The As_In defect in monoclinic GaIn2As3 (Cc, No. 9) was studied in ML-r²SCAN with HSE06 band edges (remark: further charges may be stable), where its charge-state transition level (0/-) under the CBM equals 0.01 eV. Cu vacancy in SrCuSbTeSe2 (P21/m) was studied in ML-r²SCAN with HSE06 band edges (remark: further charges may be stable), where its charge-state transition level (0/-) under the CBM equals 1.27 eV. The F_i defect in orthorhombic NaCaF3 (Pnma, No. 62) was studied in ML-r²SCAN with HSE06 band edges (remark: further charges may be stable), where its charge-state transition level (0/-) under the CBM equals 6.41 eV. The Al_Sn defect in triclinic Ca2TiSnSi2O10 (P-1, No. 2) was studied in ML-HSE06 (remark: further charges may be stable), where its charge-state transition level (0/-) under the CBM equals 3.75 eV. The Ru_Sr defect in monoclinic SrLaMgTaO6 (Pc, No. 7) was studied in ML-HSE06 (remark: further charges may be stable), where its charge-state transition level (0/-) under the CBM equals 1.51 eV. Within ML-r²SCAN with HSE06 band edges, the As_i defect in triclinic La27As26N (P1, No. 1) (remark: further charges may be stable) is found to have a charge-state transition level (0/-) under the CBM of 0.12 eV. The Li_Cd defect in tetragonal Mg2CdZn2Se5 (I-4m2, No. 119) was studied in ML-r²SCAN+rVV10 with HSE06 band edges (remark: further charges may be stable), where its charge-state transition level (0/-) under the CBM equals 2.18 eV. Within ML-r²SCAN+rVV10 with HSE06 band edges, the Sb_Al defect in orthorhombic Ba3AlSb3 (Cmce, No. 64) (remark: further charges may be stable) is found to have a charge-state transition level (0/-) under the CBM of 0.11 eV. Within ML-DD-RSH-CAM, I vacancy in K2SeI6 (P21/c) (remark: further charges may be stable) is found to have a charge-state transition level (0/-) under the CBM of 0.76 eV. N on O's site in Zn2As2O7 (C2/c) was studied in ML-r²SCAN with HSE06 band edges (remark: further charges may be stable), where its charge-state transition level (0/-) under the CBM equals 2.36 eV. The Al_Zn defect in monoclinic BaZnSnSe4 (Cc, No. 9) was studied in ML-r²SCAN with HSE06 band edges (remark: further charges may be stable), where its charge-state transition level (0/-) under the CBM equals 0.41 eV. Within ML-r²SCAN+rVV10 with HSE06 band edges, the C_As defect in rhombohedral SrLaAsSe (R3m, No. 160) (remark: further charges may be stable) is found to have a charge-state transition level (0/-) under the CBM of 0.75 eV. N vacancy in LaAlN2 (P3121) was studied in ML-r²SCAN with HSE06 band edges (remark: further charges may be stable), where its charge-state transition level (0/-) under the CBM equals 0.28 eV. The Sb_Mg defect in wurtz-stannite Cu2MgSiS4 was studied in ML-HSE06 (remark: further charges may be stable), where its charge-state transition level (0/-) under the CBM equals 1.23 eV. Within ML-HSE06, the Sn_Sb defect in monoclinic SbAsO4 (P21/m, No. 11) (remark: further charges may be stable) is found to have a charge-state transition level (0/-) under the CBM of 2.88 eV. Within ML-HSE06, the Ga_Ge defect in rhombohedral BaGeTe2 (R3m, No. 160) (remark: further charges may be stable) is found to have a charge-state transition level (0/-) under the CBM of 0.72 eV. Within ML-r²SCAN+rVV10 with HSE06 band edges, the P_S defect in monoclinic Sb2AsS2 (C2/m, No. 12) (remark: further charges may be stable) is found to have a charge-state transition level (0/-) under the CBM of 0.64 eV. Within ML-DD-RSH-CAM, Cr on Ga's site in Ga4SiSb2Te (I-42m) (remark: further charges may be stable) is found to have a charge-state transition level (0/-) under the CBM of 0.66 eV. Within ML-r²SCAN+rVV10 with HSE06 band edges, the Co_Mg defect in cubic Mg3ZnTe4 (P-43m, No. 215) (remark: further charges may be stable) is found to have a charge-state transition level (0/-) under the CBM of 0.66 eV. Within ML-HSE06, the Cr_Zn defect in monoclinic Cu2ZnSiTeS3 (Cm, No. 8) (remark: further charges may be stable) is found to have a charge-state transition level (0/-) under the CBM of 0.51 eV. Within ML-HSE06, N on O's site in Ca2BiSbO6 (R-3) (remark: further charges may be stable) is found to have a charge-state transition level (0/-) under the CBM of 2.70 eV. Within ML-DD-RSH-CAM, the Cu_Al defect in rhombohedral Ga3AlO6 (R-3, No. 148) (remark: further charges may be stable) is found to have a charge-state transition level (0/-) under the CBM of 2.99 eV. Within ML-r²SCAN with HSE06 band edges, Li on Ca's site in Ca3Al3NbSi2O14 (P321) (remark: further charges may be stable) is found to have a charge-state transition level (0/-) under the CBM of 4.24 eV. Within ML-DD-RSH-CAM, the H_i defect in orthorhombic Rb2UO2(P2O7) (Pmmn, No. 59) (remark: further charges may be stable) is found to have a charge-state transition level (0/-) under the CBM of 0.83 eV. The Co_Sc defect in cubic ScGa3P4 (P-43m, No. 215) was studied in ML-r²SCAN with HSE06 band edges (remark: further charges may be stable), where its charge-state transition level (0/-) under the CBM equals 1.63 eV. The I_Se defect in monoclinic GeIrSe (P21, No. 4) was studied in ML-HSE06 (remark: further charges may be stable), where its charge-state transition level (0/-) under the CBM equals 0.29 eV. The Se_Ge defect in triclinic GeSiTeSe3 (P1, No. 1) was studied in ML-r²SCAN with HSE06 band edges (remark: further charges may be stable), where its charge-state transition level (0/-) under the CBM equals 0.50 eV. Within ML-r²SCAN with HSE06 band edges, the V_Sb defect in triclinic BeCd7Si8Sb4P12 (P-1, No. 2) (remark: further charges may be stable) is found to have a charge-state transition level (0/-) under the CBM of 0.82 eV. Within ML-HSE06, the Hf_Y defect in triclinic SrY2Si3O10 (P-1, No. 2) (remark: further charges may be stable) is found to have a charge-state transition level (0/-) under the CBM of 0.32 eV. Within ML-r²SCAN+rVV10 with HSE06 band edges, Mg vacancy in AgMg2InTe4 (I-42m) (remark: further charges may be stable) is found to have a charge-state transition level (0/-) under the CBM of 1.53 eV. The Al_Si defect in tetragonal AgCuCdSiTe4 (I-4, No. 82) was studied in ML-r²SCAN+rVV10 with HSE06 band edges (remark: further charges may be stable), where its charge-state transition level (0/-) under the CBM equals 1.10 eV. Nb on Zr's site in BaZr4(VO4)6 (R-3) was studied in ML-DD-RSH-CAM (remark: further charges may be stable), where its charge-state transition level (0/-) under the CBM equals 0.78 eV.